Surrogate-model predictions for known or invented materials

| formula | space group | functional | result |
|---|---|---|---|
| KCNO2F6 | P-1 | ML-r²SCAN | low-frequency dielectric constant 3.72 |
| RbCu3S2 | P-3m1 | ML-r²SCAN | valence-band hole effective mass 0.83 m_0 |